Surrogate-model predictions for possibly hypothetical materials:

Crystal  Symmetry  Theory  Direct absorption onset at α = 1 μm⁻¹ [eV]
GaPOSe3  P1, No. 1  ML-r2SCAN shifted to the HSE06 gap  3.26
Ra8Sb5Cl  I-4, No. 82  ML-r2SCAN+rVV10 shifted to the HSE06 gap  1.40
Rb2LiAl6H4F17  P-1, No. 2  ML-r2SCAN shifted to the HSE06 gap  8.70
NaCuPaS3  Cmcm, No. 63  ML-r2SCAN shifted to the HSE06 gap  2.25
cubic perovskite KSnCl3  -  ML-r2SCAN+rVV10 shifted to the HSE06 gap  1.62
La2UN4  P-62c, No. 190  ML-r2SCAN shifted to the HSE06 gap  2.42
BaPrCu2S2F2  P4mm  ML-r2SCAN shifted to the HSE06 gap  2.48
La3YTh2S10  Pnma, No. 62  ML-r2SCAN shifted to the HSE06 gap  2.61
Ba4In2BrClO6  P4/nmm, No. 129  ML-r2SCAN shifted to the HSE06 gap + SOC  3.51
NiSnF6  R-3, No. 148  ML-r2SCAN+U shifted to the HSE06 gap  6.10
Ba5SnGe4As8  P3m1, No. 156  ML-r2SCAN+rVV10 shifted to the HSE06 gap  1.16
Ca(Li2SO4)2(LiSO4)2  P-1, No. 2  ML-r2SCAN+rVV10 shifted to the HSE06 gap  8.81
RbLiAg2Cl4  I222, No. 23  ML-r2SCAN+rVV10 shifted to the HSE06 gap  4.25
Mn5HF4N  Pnma, No. 62  ML-r2SCAN+rVV10 shifted to the HSE06 gap  3.38
C19H16Se2O2  P-1  ML-r2SCAN+rVV10 shifted to the HSE06 gap  3.56
YCuBiSbS6  R3, No. 146  ML-r2SCAN+U shifted to the HSE06 gap  1.40